Output of a DFT surrogate for materials that may not exist (not calculations)

Task: estimate the ML-r2SCAN+rVV10 with HSE06 band edges result for an aluminum fluoride (10-14) [R-3c]/HoAuSn(110) [F-43m] junction (remark: 4f levels left out).
Answer: VBO (AlF3 relative to HoAuSn) -7.25 eV

Q: What does ML-r2SCAN+rVV10 with HSE06 band edges give for a SnF3(111) [Fm-3m]/beryllium aluminate (101) [Pnma] junction?
A: The VBO (SnF3 relative to BeAl2O4) is 0.79 eV.

Task: estimate the ML-r2SCAN+rVV10 with HSE06 band edges result for a gallium phosphide (110) [F-43m]/potassium fluoride (100) [Fm-3m] junction.
Answer: VBO (GaP relative to KF) 3.63 eV

Q: What does ML-r2SCAN+rVV10 with HSE06 band edges give for a germanium telluride (100) [Fm-3m]/gallium phosphide (111)B [F-43m] junction?
A: The VBO (GeTe relative to GaP) is 0.67 eV.

Task: estimate the ML-r2SCAN+rVV10 with HSE06 band edges result for I4/m Ba2CaWO6(101) on P31c Si3N4(10-10).
Answer: VBO (Ba2CaWO6 relative to Si3N4) -1.04 eV

Q: What does ML-r2SCAN+rVV10 with HSE06 band edges give for a sodium bromide (110) [Fm-3m]/Cu2HgGeS4(001) [I-42m] junction?
A: The VBO (NaBr relative to Cu2HgGeS4) is -1.98 eV.

Q: What does ML-r2SCAN+rVV10 with HSE06 band edges give for a thorium oxyselenide (001) [P4/nmm]/RbLaSe2(10-14) [R-3m] junction, coincidence cell 2?
A: The VBO (ThOSe relative to RbLaSe2) is -0.48 eV.

Task: estimate the ML-r2SCAN+rVV10 with HSE06 band edges result for a barium disilicate (100) [Pnma]/thallium bromide (110) [Pm-3m] junction.
Answer: VBO (BaSi2O5 relative to TlBr) -1.91 eV

Task: estimate the ML-r2SCAN+rVV10 with HSE06 band edges result for Fm-3m TbN(100) on P63/mmc MoTe2(0001) (remark: 4f levels left out).
Answer: VBO (TbN relative to MoTe2) 0.69 eV

Q: What does ML-r2SCAN+rVV10 with HSE06 band edges give for a Sr3Sn2O7(100) [Cmcm]/cuprous oxide (110) [Pn-3m] junction?
A: The VBO (Sr3Sn2O7 relative to Cu2O) is -2.08 eV.

Task: estimate the ML-r2SCAN+rVV10 with HSE06 band edges result for a barium magnesium fluoride (010) [Cmc2_1]/SrSi6N8(100) [Imm2] junction.
Answer: VBO (BaMgF4 relative to SrSi6N8) -4.12 eV

Task: estimate the ML-r2SCAN+rVV10 with HSE06 band edges result for a lanthanum niobate (110) [C2/c]/MgAl2C2(10-11) [P-3m1] junction.
Answer: VBO (LaNbO4 relative to MgAl2C2) -3.72 eV